Learned estimates of DFT results for real and hypothetical materials (not simulated directly).

formula; functional; remark; effective work function [eV]
SbSi3 on amorphous HfO2; ML-DFT (r2SCAN); "a learned potential made the glass; this method failed a lab check"; 3.80
crystalline W₃ZrN₄ electrode on a-HfO₂, with 7 O/nm² at the interface; ML-DFT (r2SCAN); "a learned potential made the glass; this method failed a lab check"; 4.81
Au₃Lu electrode on a-ZrO₂; ML-DFT (r2SCAN); "a learned potential made the glass; this method failed a lab check"; 3.98
ReTa on amorphous HfO2; ML-DFT (r2SCAN); "a learned potential made the glass; this method failed a lab check"; 3.82
GaSb electrode on a-Al₂O₃; ML-DFT (r2SCAN); "a learned potential made the glass; this method failed a lab check"; 4.08
Tl3Ni on amorphous Al2O3 with 2 O/nm² between them; ML-DFT (r2SCAN); "a learned potential made the glass; this method failed a lab check"; 4.27
crystalline IrNi electrode on a-ZrO₂; ML-DFT (r2SCAN); "a learned potential made the glass; this method failed a lab check"; 4.80
crystalline Al₃MgC₄ electrode on a-Al₂O₃; ML-DFT (r2SCAN); "a learned potential made the glass; this method failed a lab check"; 3.48